Calculated results with some random noise added

Within approximate HSE, $\mathrm{C_{O}}$-$\mathrm{In_{Hf}}$ in m-HfO$_2$ (remark: the host may rearrange around C_O–In_Hf(+5); the host may rearrange around C_O(+6); C_O(+6) may not be converged; the host may rearrange around In_Hf(+1)) is found to have a binding energy (positive if they attract) (Fermi level at the host's own trapped hole's level) of 1.35 eV.
Within approximate r²SCAN, fluorine hopping between interstitial positions in 4H-SiC (q = +1) is found to have a migration barrier (within the (0 0 1) plane) of 1.57 eV.
Ca on Zr's site next to interstitial H in monoclinic ZrO2 (space group P21/c) was studied in approximate HSE, where its transition level above valence band (-1/-3) equals 4.67 eV.
Within approximate HSE, $\mathrm{Zn_{Al}}$-$\mathrm{H_{i}}$ in α-Al$_2$O$_3$ is found to have a binding energy (positive if they attract) (between neutral defects) of 5.62 eV.